Estimates, from a fitted model

# ML-estimated linear thermal expansion coefficient [×10⁻⁶ K⁻¹]; ML-estimated bulk modulus [GPa]
Bi6Se2O15 is 13.1 68
BaIn₂Si₂O₈ is 7.5 90
N₈Ti₇ is 8.9 290
TbYO₃ is 8.7 150
Zn₃O₄ is 8.6 150